In place of calculations or measurements, all entries below give a machine-learned model's estimate of what the named method would yield. Some random noise has been added.

The Eb (isolated defects minus complex) for neutral pair from neutral constituents that estimated HSE06 assigns to the Pt_{Ge}–Sb_{Ge} complex in zinc-blende SiGe (alloy in an ordered configuration) is about 0.66 eV.
We report the estimated HSE06 complex binding energy (neutral pair from neutral constituents, isolated defects minus complex) for Sb_O–Y_Mg in cubic MgO (Fm-3m) as 3.8 eV.
Using estimated r2SCAN, we find that the minimum segregation energy (interface minus semiconductor interior, at the most favourable site) for a single S atom replacing Si at the junction of V and Si(110) (remark: an idealized interface) is -2.21 eV.
The predicted binding energy (positive if they attract) (between neutral defects) for Cu in an interstitial position adjacent to F on the As site (Cu_{i}–F_{As}) in cubic BAs, using estimated HSE06, is about 2.2 eV.
As for the Na–Cl complex (Na<sub>Si</sub>–Cl<sub>i</sub>) in Si-I, the pair binding energy (neutral defects, energy cost of separating the pair) with estimated HSE06 comes out at about 2.37 eV.
Estimated r2SCAN puts the work of separation (relaxed, with the impurity staying on whichever surface gives the lower energy) for Sn(100)/V-ended 211 MAX-structured V$_2$AlC(0001) with S at 1.08 monolayer coverage between film and substrate (remark: not checked against measurements) at about 0.12 J/m2.
